Surrogate-model predictions

ML-predicted HSE06 predicts that the P_C substitutional defect paired with Mg at a site normally held by C at nearest-neighbour distance in 4H-SiC has a binding energy of the complex formed via Mg_C(-2) + P_C(+1) → Mg_C–P_C(-1) of 0.7 eV.
ML-estimated HSE06 gives a complex of substitutional Lu on the Zr sublattice and interstitial Be in monoclinic ZrO2 a complex binding energy for total charge +2 of 0.25 eV.
ML-HSE06 gives Zr on Ga's site next to interstitial Ga in wurtzite GaN a binding energy associated with Zr_Ga(+1) + Ga_i(+1) + 2 e⁻ → Zr_Ga–Ga_i(0) of 0.74 eV.
ML-estimated HSE06 gives Sr on the Hf site paired with a Mn interstitial in monoclinic HfO2 (remark: shallow levels aren't counted) a ε(-2/-3) − E_V of 4.92 eV.
ML-estimated HSE06 gives one P atom in place of a host O atom immediately neighbouring Cl on the O sublattice in bixbyite In2O3 a charge-conserving binding energy for Cl_O(+1) + P_O(+5) → Cl_O–P_O(+6) of -1.2 eV.
surrogate HSE06 predicts that an extra, interstitial carbon atom paired with a fluorine interstitial in alpha-Al2O3 (space group R-3c) (remark: shallow levels aren't counted) has a transition level below conduction band (0/-1) of 3.71 eV.
surrogate HSE06 predicts that interstitial Cu next to interstitial O in Si-I has a binding energy (positive if they attract) (Cu_i(0) + O_i(0) → Cu_i–O_i(0)) of 0.24 eV.
estimated HSE06 gives a complex of La on the Y sublattice and substitutional F on the O site at nearest-neighbour separation in C-type Y2O3 a binding energy of the neutral pair of 0.13 eV.